Properties predicted by machine learning for possibly hypothetical materials (not calculations).

We ran ML-DFT-HSE06 on Zn4PO2Br (#82) and found that its estimated minimum direct energy gap is 2.12 eV.
We ran ML-r2SCAN+U on MoLiRbCl6 (#163) and found that its estimated minimum direct energy gap is 1.18 eV.
When As11H2Cl2OF2 (#15) is calculated with ML-DFT-HSE06, the estimated minimum direct energy gap is 1.63 eV.
We ran ML-r2SCAN+rVV10 on LaCs3Sb2Te6 (#12) and found that its estimated minimum direct energy gap is 1.73 eV.
When AgFr2OCl6 (#139) is calculated with ML-DFT-HSE06, the estimated minimum direct energy gap is 1.46 eV.
We ran ML-DFT-PBEsol on SnCaF4 (#129) and found that its estimated minimum direct energy gap is 3.35 eV.
We ran ML-DFT-HSE06 on InScGeS4 (#4) and found that its estimated minimum direct energy gap is 2.08 eV.
When KCo(CO3)2 (R-3) is calculated with ML-DFT-HSE06, the estimated minimum direct energy gap is 4.23 eV.
We ran ML-r2SCAN+rVV10 on HfSr4Na2BaS8 (#12) and found that its estimated minimum direct energy gap is 2.49 eV.
We ran ML-r2SCAN+rVV10 on CsHg2AlS4 (I-42m) and found that its estimated minimum direct energy gap is 1.88 eV.
When ThBrH3 (#62) is calculated with ML-DFT-HSE06, the estimated minimum direct energy gap is 3.39 eV.
When Cr3Al8O15 (#10) is calculated with ML-DFT-HSE06, the estimated minimum direct energy gap is 3.04 eV.
When Cu2BiYBa2O7 (#46) is calculated with ML-DFT-HSE06, the estimated minimum direct energy gap is 2.72 eV.
We ran ML-DFT-HSE06 on ZnCdKBr5 (#15) and found that its estimated minimum direct energy gap is 3.98 eV.
When ScNb3O9 (P21/m) is calculated with ML-GW (G0W0@r2SCAN), the estimated minimum direct energy gap is 4.72 eV.
When RaSr2O6 (#2) is calculated with ML-DFT-HSE06, the estimated minimum direct energy gap is 4.60 eV.
When Na4TeGe2Se6 (#5) is calculated with ML-DFT-HSE06, the estimated minimum direct energy gap is 2.19 eV.
We ran ML-DFT-HSE06 on Ca2LaGaO5 (C2) and found that its estimated minimum direct energy gap is 5.15 eV.
We ran ML-DFT-HSE06 on Al4Sc2CaTe7Se3 (#119) and found that its estimated minimum direct energy gap is 1.64 eV.
When lanthanum dioxymonocyanamide (#194) is calculated with ML-r2SCAN+U, the estimated minimum direct energy gap is 4.15 eV.
We ran ML-DFT-HSE06 on BeLa2O4 (Pnma) and found that its estimated minimum direct energy gap is 5.14 eV.
When Sn12H18CdN10O10P2 (#2) is calculated with ML-r2SCAN+rVV10, the estimated minimum direct energy gap is 2.35 eV.
We ran ML-DFT-HSE06 on CoHf2O5 (Cmcm) and found that its estimated minimum direct energy gap is 4.58 eV.
We ran ML-DFT-HSE06 on C10H9BrN4OS (#2) and found that its estimated minimum direct energy gap is 3.49 eV.
When La3NbO7 (Cmcm) is calculated with ML-r2SCANh, the estimated minimum direct energy gap is 4.38 eV.
When langasite-type Ga2Ba3Ge4O14 is calculated with ML-DFT-r2SCAN, the estimated minimum direct energy gap is 3.76 eV.
When NaLiCsCl3 (#63) is calculated with ML-r2SCAN+rVV10, the estimated minimum direct energy gap is 5.89 eV.
When Rb3Sr2NpSe6 (P31m) is calculated with ML-DFT-HSE06, the estimated minimum direct energy gap is 1.36 eV.
When ZnI2 (I41/acd) is calculated with ML-HSE06+D3, the estimated minimum direct energy gap is 3.87 eV.
We ran ML-DFT-HSE06 on BiYRb2S4 (#10) and found that its estimated minimum direct energy gap is 2.96 eV.
We ran ML-DFT-HSE06 on Cd2Zn2SeS3 (C2) and found that its estimated minimum direct energy gap is 2.39 eV.
We ran ML-DFT-HSE06 on MnFr2F5 (#123) and found that its estimated minimum direct energy gap is 4.29 eV.